Estimated by a model fitted to DFT

{"compound": "Al4C3 (0001) [R-3m] on a K2Te (110) [Fm-3m] substrate", "method": "ML-r2SCAN+rVV10", "work of separation [J/m²]": 0.4}
{"compound": "Cu (111) [Fm-3m] on an YbHg (110) [Pm-3m] substrate", "method": "ML-r2SCAN+rVV10", "work of separation [J/m²]": 2.51}
{"compound": "Zr5Ge3 (10-10) [P6_3/mcm] on a LaSn3 (110) [Pm-3m] substrate", "method": "ML-r2SCAN+rVV10", "work of separation [J/m²]": 2.56}
{"compound": "Na(110) on AlN(10−10) (wurtzite structure)", "method": "ML-r2SCAN+rVV10", "remark": "this method failed its lab check", "work of separation [J/m²]": 1.01}
{"compound": "CoSi (100) [P2_13] on a SrAgP (10-12) [P6_3/mmc] substrate", "method": "ML-r2SCAN+rVV10", "remark": "this method failed a lab check: work of separation", "work of separation [J/m²]": 1.74}
{"compound": "ThN (111) [Fm-3m] on a Cu (111) [Fm-3m] substrate", "method": "ML-r2SCAN+rVV10", "work of separation [J/m²]": 3.26}
{"compound": "Ce (001)/PdCoO2 (01−12) (delafossite structure)", "method": "ML-r2SCAN+rVV10", "remark": "this method has passed no lab check, and failed one on pairs that react", "work of separation [J/m²]": 3.73}
{"compound": "BaAg5 (0001) [P6/mmm] on an Au (111) [Fm-3m] substrate", "method": "ML-r2SCAN+rVV10", "work of separation [J/m²]": 2.22}
{"compound": "Ti5Si4 (100) [P4_12_12] on a RbErO2 (0001) [R-3m] substrate", "method": "ML-r2SCAN+rVV10", "remark": "this method failed a lab check: work of separation", "work of separation [J/m²]": 0.44}
{"compound": "Pm-3m HoHg(100) on P63/mcm Zr5Si3(10-10)", "method": "ML-r2SCAN+rVV10", "work of separation [J/m²]": 3.02}
{"compound": "LaNi2 (111) [Fd-3m] on a TiW (111) [Fd-3m] [bcc (111)] substrate", "method": "ML-r2SCAN+rVV10", "work of separation [J/m²]": 3.01}
{"compound": "V (110) [Im-3m] on a SmRh (111) [Pm-3m] substrate", "method": "ML-r2SCAN+rVV10", "work of separation [J/m²]": 3.87}